Estimates, from a fitted model

# ML-estimated lattice parameter c [Å]; ML-estimated highest optical phonon frequency [cm-1]
CsMn₂P₃S₁₂ (R3̄, rhombohedral) 16.1 637
rubidium nickel hydride (Rb₃NiH₅) (P4/mbm, tetragonal) 6.9 1524
calcium lutetium niobium oxide (Ca₃LuNb₂O₉) (P6₃/mmc, hexagonal) 12.3 815
NaCF₃SO₃ (R3̄, rhombohedral) 18.7 1493
rubidium iron chloride (Rb₂FeCl₄) (I4/mmm, tetragonal) 16.4 276
lanthanum lead manganese oxide (La₀.₃Pb₀.₇MnO₃) (R3̄c, rhombohedral) 13.6 645
cerium dysprosium aluminum germanide (Ce₀.₀₂Dy₀.₉₈Al₂Ge₂) (P3̄m1, trigonal) 7.1 335
calcium oxide (Ca₃O) (P6₃/mcm, hexagonal) 9.2 291